Estimated by a model fitted to DFT

Cu2O in Pn-3m, Mn(i) carrying total charge +4, cuprite by ML-estimated r2SCAN → migration enthalpy 0.88 eV
NiSi in Pnma, Cu migration by the vacancy mechanism, orthorhombic, on Si's site, paired with a vacancy of Si by estimated r2SCAN → migration energy 1.67 eV
WC-type TaN, vacancy-mediated Cu_N (V_N partner) by ML-estimated r2SCAN → activation energy for migration 4.63 eV
AlN, Pt atom at an interstitial site, q = +2, wurtzite by ML-predicted r2SCAN → diffusion barrier 1.69 eV
orthorhombic Si2N2O, N-site C with an adjacent N vacancy, q = 0 by ML-estimated r2SCAN → kinetic barrier to long-range diffusion 4.46 eV
ZnO in P63mc, Te_O bound to a nearest-neighbour O vacancy in the +2 charge state, wurtzite by ML-estimated r2SCAN → activation energy for migration 2.13 eV
SiO2, diffusing Y interstitials in charge state +3, α-quartz by surrogate r2SCAN → long-range migration barrier 0.6 eV
ZnTe, Ti on Zn moving with a neighbouring V_Zn with charge -2, zinc-blende by ML-estimated r2SCAN → migration enthalpy 1.41 eV
NiSi2 in Fm-3m, Ag_Ni–V_Ni complex, fluorite-type by ML-predicted r2SCAN → energy barrier for diffusion (excluding formation) 3.39 eV
fcc Au, Ga_Au with a neighbouring V_Au by ML-r2SCAN → migration barrier 0.43 eV
hafnon, HfSiO4, Bi interstitial [0] by surrogate r2SCAN → kinetic barrier to long-range diffusion 0.36 eV
InP in F-43m, Cr in interstitial configuration carrying total charge +3, zinc-blende by estimated r2SCAN → activation energy for migration 1.45 eV
Sc2O3 in Ia-3, migration of interstitial W, bixbyite, charge +3 by ML-HSE06 → migration enthalpy 2.43 eV
4H-SiC, Ni substituting Si and migrating via a Si vacancy, q = +2 by ML-r2SCAN → long-range migration barrier 5.1 eV
diamond, vacancy-assisted Te on C sites (with V_C) in the -1 charge state by ML-predicted r2SCAN → diffusion barrier 10.02 eV
bixbyite In2O3, -2 state of Ta substituting In and migrating via a In vacancy by ML-HSE06 → diffusion barrier 2.81 eV
TaC in Fm-3m, selenium migration by the vacancy mechanism, rock-salt, on Ta's site, paired with a vacancy of Ta by surrogate r2SCAN → hopping barrier for long-range diffusion 5.14 eV
CoSi2, substitutional Be on the Si sublattice diffusing with a Si vacancy, fluorite-type by surrogate r2SCAN → rate-limiting migration barrier 1.56 eV
YF3 in Pnma, interstitial gallium diffusion, orthorhombic, charge +3 by surrogate HSE06 → energy barrier for diffusion (excluding formation) 1.53 eV
ZrO2 in P21/c, Ca migration by the vacancy mechanism, monoclinic, on Zr's site, paired with a vacancy of Zr, charge -6 by surrogate HSE06 → diffusion barrier 2.48 eV
GaP in F-43m, B in interstitial configuration in the 0 charge state, zinc-blende by surrogate r2SCAN → activation energy for migration 0.94 eV
CdTe in F-43m, Mn migration by the interstitial mechanism, zinc-blende, charge +3 by ML-estimated r2SCAN → migration barrier 0.78 eV
WS2 in P63/mmc, interstitial Be diffusion, bulk 2H, charge +2 by estimated r2SCAN → migration enthalpy 0.65 eV
LaAlO3, diffusing Sb interstitials [+1], rhombohedral by estimated HSE06 → migration barrier 1.1 eV
ZrN in Fm-3m, Ga migration by the vacancy mechanism, rock-salt, on Zr's site, paired with a vacancy of Zr by ML-r2SCAN → hopping barrier for long-range diffusion 3.73 eV
β-Ga2O3, Al_int carrying total charge +1 by ML-estimated r2SCAN → migration barrier 1.22 eV
Si3N4 in P63/m, Se_i in charge state -2, β-phase by estimated r2SCAN → migration barrier 0.2 eV
HfZrO4 in Pc, diffusing Se interstitials in charge state +6, ordered ferroelectric by surrogate HSE06 → migration barrier 2.67 eV
ZrSiO4 in I41/amd, +5 state of interstitial Ta atoms, zircon-type by ML-estimated r2SCAN → migration enthalpy 1.15 eV
Y2O3, Pt_i with charge +1, bixbyite by estimated HSE06 → migration energy 1.14 eV
BeO in P63mc, Ge_Be-V_Be pair, q = 0, wurtzite by ML-predicted HSE06 → migration enthalpy 2.39 eV
Ge in Fd-3m, Ti_int in the 0 charge state, diamond-cubic by ML-predicted HSE06 → rate-limiting migration barrier 1.11 eV